Output of a DFT surrogate for known or invented materials:

At the ML model of the study of adsorption in HSE06+D4 (starting from r2SCAN's structures) level, orthorhombic In3Pd4Sr2(021) surface [Cmce, No. 64] shows a HSE06+D4 adsorption energy of hydrogen of -0.6 eV.
According to ML-DFT (r2SCAN), the (01-12) surface of La2HoMg4Ag3Bi2 [P-3] has a H2O adsorption energy using the regularized-restored SCAN (r²SCAN) functional of -1.0 eV.
According to ML-RPBE, the (110) face of tetragonal cobalt tantalate (CoTa2O6) [P4_2/mnm, No. 136] has an energy of nitrogen adsorption with the revised Perdew–Burke–Ernzerhof (RPBE) functional of 2.1 eV.
At the ML-RPBE level, cubic AlReTi2(110) surface [Fm-3m, No. 225] shows a *CO adsorption energy ΔE from RPBE of -2.3 eV.
At the ML-RPBE level, cubic RhPdInThBa(311) surface [F-43m, No. 216] shows an energy of nitrogen adsorption with the revised Perdew–Burke–Ernzerhof (RPBE) functional of -1.1 eV.
According to ML-RPBE, tetragonal SrCaAl5Ge5Rh3(001) surface [P4/nmm, No. 129] has an energy of nitrogen adsorption with the revised Perdew–Burke–Ernzerhof (RPBE) functional of 0.5 eV.
According to an ML model of the study of adsorption in HSE06+D4 (starting from r2SCAN's structures), tetragonal ZrIn2Si3Ni4Sn2(102) surface [P4_2/mcm, No. 132] has a HSE06+D4 adsorption energy of hydrogen of -0.6 eV.
According to ML-RPBE, rhombohedral Y5Ce3N8(10-14) surface [R-3m, No. 166] has a *OH adsorption energy ΔE from RPBE of -1.2 eV.
According to an ML model of the study of adsorption in HSE06 (starting from r2SCAN's structures), tetragonal BeMgSi2Sb4(100) surface [I-4, No. 82] has a HSE06 ΔE_ads(S) of -1.6 eV.
At the ML model of the study of adsorption in HSE06 (starting from r2SCAN's structures) level, orthorhombic FeSmB4(010) surface [Pbam, No. 55] shows a HSE06 ΔE_ads(H) of -1.3 eV.
At the ML model of the study of adsorption in HSE06 (starting from r2SCAN's structures) level, rhombohedral Y4Te2Se(10-14) surface [R-3m, No. 166] shows a HSE06 ΔE_ads(Cl) of -3.0 eV.
At the ML-RPBE level, cubic BiNaSe2(210) surface [Fd-3m, No. 227] shows a *CO adsorption energy ΔE from RPBE of -0.1 eV.
At the ML-RPBE level, the (112) surface of FeNbS5 [P-1] shows a *CO adsorption energy ΔE from RPBE of -0.3 eV.
At the ML-RPBE level, tetragonal Co2FeOs(100) surface [P4/mmm, No. 123] shows an energy of nitrogen adsorption with the revised Perdew–Burke–Ernzerhof (RPBE) functional of -0.8 eV.
At the ML-RPBE level, cubic Be8Pd3Rh5(110) surface [Pm-3m, No. 221] shows an energy of hydrogen adsorption with the revised Perdew–Burke–Ernzerhof (RPBE) functional of -0.4 eV.
At the ML-RPBE level, tetragonal GaKSi(001) surface [P4/nmm, No. 129] shows an energy of sulfur adsorption with the revised Perdew–Burke–Ernzerhof (RPBE) functional of -1.1 eV.
According to an ML model of the study of adsorption in HSE06+D4 (starting from r2SCAN's structures), monoclinic HgAg4Ge2S7(010) surface [Cc, No. 9] has an adsorption energy E_ads of CO calculated using HSE06 with the D4 dispersion correction of -0.4 eV.
At the ML-RPBE level, cubic Mg2Sb2O7(111) surface [Fd-3m, No. 227] shows an energy of chlorine adsorption with the revised Perdew–Burke–Ernzerhof (RPBE) functional of -0.4 eV.
At the ML-RPBE level, orthorhombic AlSbTa2O8(010) surface [Cmm2, No. 35] shows a *OH adsorption energy ΔE from RPBE of 0.9 eV.
According to ML-RPBE, monoclinic CrH2P3O10·2H2O(111) surface [P2/c, No. 13] has an energy of hydrogen adsorption with the revised Perdew–Burke–Ernzerhof (RPBE) functional of 0.0 eV.
According to an ML model of the study of adsorption in HSE06 (starting from r2SCAN's structures), C14 Mn2Nb(10-12) surface has a HSE06 ΔE_ads(H) of -1.0 eV.
According to an ML model of the study of adsorption in HSE06+D4 (starting from r2SCAN+rVV10's structures), monoclinic MnAg2SiSe4(100) surface [Pc, No. 7] has a HSE06+D4 adsorption energy of sulfur of 0.6 eV.
At the ML model of the study of adsorption in HSE06 (starting from r2SCAN+rVV10's structures) level, triclinic CdZn3Mg2Se6(1-10) surface [P1, No. 1] shows a HSE06 ΔE_ads(O) of 1.7 eV.
According to ML-RPBE, tetragonal Co2HoSi2(001) surface [I4/mmm, No. 139] has a *CH3 adsorption energy ΔE from RPBE of 0.4 eV.
At the ML model of the study of adsorption in HSE06+D4 (starting from r2SCAN's structures) level, the (114) surface of AlRu4Ga3 [I4/mmm] shows an adsorption energy E_ads of OH calculated using HSE06 with the D4 dispersion correction of -0.4 eV.
According to ML-BEEF-vdW, on RPBE's structures, tetragonal PtRhMn2(001) surface [I4/mmm, No. 139] has an energy of adsorption E_ad of hydrogen at the BEEF-vdW level of -0.3 eV.
According to ML-RPBE, the (0001) surface of Sc3MgRh4 [R-3m] has an energy of nitrogen adsorption with the revised Perdew–Burke–Ernzerhof (RPBE) functional of -0.6 eV.
At the ML model of the study of adsorption in HSE06 (starting from r2SCAN's structures) level, monoclinic Sc2CaSrO5(100) surface [P2_1/c, No. 14] shows a HSE06 ΔE_ads(H) of 0.7 eV.
At the ML-RPBE level, hexagonal PdZn5(0001) surface [P-6m2, No. 187] shows an energy of chlorine adsorption with the revised Perdew–Burke–Ernzerhof (RPBE) functional of -0.7 eV.
At the ML-RPBE level, monoclinic Bi3Al2Ba2(20-1) surface [C2/m, No. 12] shows an energy of oxygen adsorption with the revised Perdew–Burke–Ernzerhof (RPBE) functional of -1.2 eV.
According to ML-RPBE, hexagonal InCe2C(0001) surface [P6_3/mmc, No. 194] has an energy of sulfur adsorption with the revised Perdew–Burke–Ernzerhof (RPBE) functional of -3.2 eV.
According to ML-RPBE, orthorhombic BiRu(011) surface [Pnma, No. 62] has an energy of hydrogen adsorption with the revised Perdew–Burke–Ernzerhof (RPBE) functional of -0.3 eV.